Read every value below as a machine-learned estimate of what the stated method would give, not as a calculation or measurement. Some random noise has been added.

Next is wurtzite ZnO with interstitial F sitting right next to a single Te atom replacing O, where ML-HSE06 puts the neutral-pair binding energy (positive when the pair is more stable than its separate neutral parts) at -0.3 eV.
The ML-HSE06 defect binding energy (pair and separate parts all uncharged, positive means bound) for Se occupying one S site and one Hf atom adsorbed on the sheet on neighbouring sites in monolayer WS2 is about -0.55 eV.
In the case of substitutional N on the Si site at the interface of Si(111) with an overlayer of Pt (remark: an idealized interface), the interface segregation energy from ML-r2SCAN is -2.0 eV.
Density functional theory with ML-HSE06 puts the pairing energy (isolated neutral defects minus neutral pair, positive if bound) for the nearest-neighbour pair of Ag at an interstitial site and a single Ru atom replacing B in BN (F-43m) at 2.1 eV.
With ML-r2SCAN, the relaxed interfacial work of separation for Pt(111) on Pt-ended delafossite-type PtCoO2(0001) with F at 12.5 atoms per nm² trapped beneath the film (remark: not checked against measurements) is 1.4 J/m².
Question: For an interface holding O at a dose of 1.0e15 cm^-2 between Mo(110) and TaN(11-20) (ε-TaN structure) (remark: not checked against measurements), what is the relaxed work of separation (cost per unit area of detaching the film, with the impurity on the more favourable face) in ML-r2SCAN? Answer: about 0.33 J/m2.
ML-r2SCAN puts the segregation energy (negative when the best interface site is more stable than a site inside the semiconductor) for Fe at an interstitial site at the buried interface of amorphous Ga0.7La0.3O1.5-covered Si(001) (remark: an idealized interface; a learned potential made the glass) at 0.0 eV.
The short answer is that the ML-r2SCAN work of separation after relaxation for the Cu(111)-on-WSi2(001) (molybdenum disilicide structure) interface carrying Si at 8.5 atoms per nm² (remark: not checked against measurements) is 2.2 J/m2.
Our ML-HSE06 estimate of the pairing energy (isolated neutral defects minus neutral pair, positive if bound) for a single Mn interstitial and interstitial Mn side by side in SnO (P4/nmm) is about 0.9 eV.
For reference, the ML-r2SCAN segregation energy per dopant atom for an interstitial Fe atom placed at the Hf3Si2 (U3Si2 type)-on-Si(111) interface (remark: an idealized interface) is -2.5 eV.
System: AlN with Fe substituting for Al sitting right next to one Li atom in an interstitial position; functional: ML-HSE06; pair stabilization energy (energy saved by combining two neutral defects into a neutral complex): 1.27 eV.
